ML-r²SCAN gives Mo solute in Al at 400 K a free energy of segregation to grain boundaries of -0.36 eV.
ML-r²SCAN predicts that Br in Rh at 800 K has a free energy of segregation to grain boundaries of -1.36 eV.
ML-r²SCAN predicts that Cr solute in Ag at 800 K has a free energy of segregation to grain boundaries of -0.03 eV.
ML-r²SCAN gives K solute in Ag at 600 K a free energy of segregation to grain boundaries of -0.82 eV.
ML-r²SCAN predicts that Ru in Al at 700 K has a free energy of segregation to grain boundaries of -0.48 eV.
ML-r²SCAN gives Br solute in Ti at 550 K a free energy of segregation to grain boundaries of -0.55 eV.
ML-r²SCAN gives Mn solute in Pd at 650 K a free energy of segregation to grain boundaries of -0.01 eV.
ML-r²SCAN gives Se solute in Ni at 650 K a free energy of segregation to grain boundaries of -0.90 eV.
ML-r²SCAN gives Au solute in Pt at 400 K a free energy of segregation to grain boundaries of -0.19 eV.
ML-r²SCAN gives Cu solute in Ti at 600 K a free energy of segregation to grain boundaries of -0.40 eV.
ML-r²SCAN gives La in Al at 750 K a free energy of segregation to grain boundaries of -1.79 eV.
ML-r²SCAN gives Nb solute in Au at 600 K a free energy of segregation to grain boundaries of -0.20 eV.
ML-r²SCAN predicts that Zr solute in Al at 900 K has a free energy of segregation to grain boundaries of -0.42 eV.
ML-r²SCAN gives Cr solute in Ag at 450 K a free energy of segregation to grain boundaries of -0.04 eV.
ML-r²SCAN predicts that I in Ir at 850 K has a free energy of segregation to grain boundaries of -1.76 eV.
ML-r²SCAN predicts that Tl solute in Al at 800 K has a free energy of segregation to grain boundaries of -0.74 eV.
ML-r²SCAN gives Zr in Mo at 550 K a free energy of segregation to grain boundaries of -0.63 eV.
ML-r²SCAN predicts that C in Rh at 850 K has a free energy of segregation to grain boundaries of -0.72 eV.
ML-r²SCAN gives Ca solute in Cu at 800 K a free energy of segregation to grain boundaries of -1.33 eV.
ML-r²SCAN predicts that Tc solute in Ir at 650 K has a free energy of segregation to grain boundaries of -0.06 eV.
ML-r²SCAN predicts that Hf solute in Rh at 900 K has a free energy of segregation to grain boundaries of -0.32 eV.
ML-r²SCAN gives Mn solute in hcp Co at 600 K a free energy of segregation to grain boundaries of -0.22 eV.
ML-r²SCAN predicts that I in Ni at 550 K has a free energy of segregation to grain boundaries of -1.33 eV.
ML-r²SCAN predicts that Cl solute in Pd at 700 K has a free energy of segregation to grain boundaries of -0.84 eV.